Estimates for ideal, clean interfaces

Fm-3m PbS(100) on P4/nmm BaHBr(001) by ML-estimated r2SCAN+rVV10 => W$_{sep}$ 0.2 J m⁻²
Ag(110)/NbSb$_2$(20$\bar{1}$) stack by ML-estimated r2SCAN+rVV10 => W$_{sep}$ 1.6 J m⁻²
Ag(110)/ZnSe(100) stack by ML-estimated r2SCAN+rVV10 (remark: this method failed a lab check: work of separation) => W$_{sep}$ 1.1 J m⁻²
Bi(01$\bar{1}$5)/rhombohedral InSe(0001) stack by ML-estimated r2SCAN+rVV10 (remark: this method failed a lab check: work of separation) => W$_{sep}$ 0.2 J m⁻²
Hf(0001)/CoSn$_2$(101) stack by ML-estimated r2SCAN+rVV10 => W$_{sep}$ 3 J m⁻²
WC(10$\bar{1}$0)/BaCu$_4$S$_3$(010) stack by ML-estimated r2SCAN+rVV10 (remark: this method failed a lab check: work of separation) => W$_{sep}$ 0.9 J m⁻²
YSi(111)/UO$_3$(110) stack by ML-estimated r2SCAN+rVV10 (remark: this method failed a lab check: work of separation) => W$_{sep}$ 2.2 J m⁻²
MoC(11$\bar{2}$0)/Na$_3$P(0001) stack by ML-estimated r2SCAN+rVV10 (remark: this method failed a lab check: work of separation) => W$_{sep}$ 1.3 J m⁻²